Estimated by a model fitted to DFT

At the estimated r²SCAN+rVV10 level, Pd(111) with a RuAl(100) overlayer shows an interfacial work of separation of 4.5 J/m2.
At the estimated r²SCAN+rVV10 level, Cmmm Nb5B6(010) on Pm-3n Nb3Pt(100) shows an interfacial work of separation of 4.8 J/m2.
At the estimated r²SCAN+rVV10 level, the interface between AgMg(110) and Y-terminated YB2(0001) (aluminium diboride type) (remark: this method has passed no lab check, and failed one on pairs that react) shows an interfacial work of separation of 1.9 J/m2.
According to estimated r²SCAN+rVV10, Imma BaAg2(011) on Pnnm CuSe2(010) has an interfacial work of separation of 1.5 J/m2.
According to estimated r²SCAN+rVV10, ZnSnO3(11-20) with a LaCrO3(001) overlayer has an interfacial work of separation of 3 J/m2.
At the estimated r²SCAN+rVV10 level, F-43m Li2AgSb(100) on F-43m BAs(100) shows an interfacial work of separation of 1.2 J/m2.
According to estimated r²SCAN+rVV10, SnF3(100) with a TaC(100) overlayer (remark: this method failed a lab check: work of separation) has an interfacial work of separation of 1 J/m2.
According to estimated r²SCAN+rVV10, InSbS3(001) with an Au(100) overlayer (remark: this method failed a lab check: work of separation) has an interfacial work of separation of 0.7 J/m2.
At the estimated r²SCAN+rVV10 level, SiC(110) (F-43m) with a Sr2GeSe4(010) overlayer shows an interfacial work of separation of 0.9 J/m2.
According to estimated r²SCAN+rVV10, NdPdBi(110) with a Ru(10-11) overlayer (remark: this method failed a lab check: work of separation) has an interfacial work of separation of 3.1 J/m2.
At the estimated r²SCAN+rVV10 level, Li(111) with a NdZn(111) overlayer shows an interfacial work of separation of 1.7 J/m2.
According to estimated r²SCAN+rVV10, Pd4Se(100) with a HfTe5(021) overlayer has an interfacial work of separation of 1.9 J/m2.
According to estimated r²SCAN+rVV10, Ia-3 Y2O3(110) on P42/mnm NiF2(100) has an interfacial work of separation of 0.9 J/m2.
According to estimated r²SCAN+rVV10, R-3m PdCoO2(01-12) on P-1 Nb2Se9(010) (remark: this method failed a lab check: work of separation) has an interfacial work of separation of 0.9 J/m2.
According to estimated r²SCAN+rVV10, ZnSnP2(110) with a ScPt(110) overlayer (remark: this method failed a lab check: work of separation) has an interfacial work of separation of 2.1 J/m2.
At the estimated r²SCAN+rVV10 level, Ca4Bi2O(001) with an Ag(111) overlayer (remark: this method failed a lab check: work of separation) shows an interfacial work of separation of 1 J/m2.
At the estimated r²SCAN+rVV10 level, Pnma LaScO3(100) on Pnma GdScO3(100) shows an interfacial work of separation of 3.1 J/m2.
At the estimated r²SCAN+rVV10 level, Sr2NI(0001) with a hexagonal MoTe2(0001) overlayer shows an interfacial work of separation of 0.2 J/m2.
At the estimated r²SCAN+rVV10 level, InSb(110) with a PdCu3(110) overlayer (remark: this method failed a lab check: work of separation) shows an interfacial work of separation of 2.2 J/m2.
At the estimated r²SCAN+rVV10 level, the interface between CuAu(101) and N-terminated Ta2N(−12−11) (ε-Fe2N type) (remark: this method has passed no lab check, and failed one on pairs that react) shows an interfacial work of separation of 2.7 J/m2.
According to estimated r²SCAN+rVV10, SrSe(100) with an IrO2(110) overlayer (remark: this method failed a lab check: work of separation) has an interfacial work of separation of 1.1 J/m2.
At the estimated r²SCAN+rVV10 level, I-43d Y2C3(110) on Cmcm YGe(010) shows an interfacial work of separation of 2 J/m2.
At the estimated r²SCAN+rVV10 level, Fd-3m LaPt2(110) on P-6m2 WC(11-20) shows an interfacial work of separation of 3.5 J/m2.
At the estimated r²SCAN+rVV10 level, ScNi2(111) with a TiGe2(010) overlayer shows an interfacial work of separation of 3.5 J/m2.
At the estimated r²SCAN+rVV10 level, Pnma Na2S5(001) on Fm-3m CaO(100) shows an interfacial work of separation of 0.4 J/m2.
According to estimated r²SCAN+rVV10, CdTe(100) with a HoRh(100) overlayer (remark: this method failed a lab check: work of separation) has an interfacial work of separation of 2.3 J/m2.
At the estimated r²SCAN+rVV10 level, BiInO3(110) with a Ti3AlN(100) overlayer (remark: this method failed a lab check: work of separation) shows an interfacial work of separation of 2.2 J/m2.
According to estimated r²SCAN+rVV10, Fe3O4(100) with a Pd(110) overlayer has an interfacial work of separation of 2.7 J/m2.
At the estimated r²SCAN+rVV10 level, Cr3C2(001) with a LaCu2(10-11) overlayer shows an interfacial work of separation of 3.1 J/m2.
At the estimated r²SCAN+rVV10 level, P21/m MoTe2(001) on Fm-3m LaSe(100) shows an interfacial work of separation of 1.1 J/m2.
At the estimated r²SCAN+rVV10 level, Nb3Al2C(100) with a HfB12(100) overlayer shows an interfacial work of separation of 4.4 J/m2.
According to estimated r²SCAN+rVV10, ZrW2(110) with an YPt2(110) overlayer has an interfacial work of separation of 5.1 J/m2.